Machine-learning estimates for possibly hypothetical materials (not simulated directly)

Within ML-r²SCAN+rVV10, As1 Cd1 Na1 [No. 129] (temperature: 300 K) is found to have a lattice contribution to thermal conductivity in the isotopically pure limit of 1.7 W/mK.
The (001) surface of Ni7PSi8 [P-1] was studied in ML-DFT-r2SCAN, where its surface formation energy equals 1.6 J m-2.